A fitted model's guesses for known or invented materials (not first-principles results).

[ML-DFT-r2SCAN] tetragonal B₂Co₃Fe₃Sb (P4₂/mcm): cohesive energy with spin-orbit coupling = 4.8 eV/atom
[ML-DFT-r2SCAN] Ta8Mn3Ni5Ge5 (P-6m2): elastic constant (C12) = 135 GPa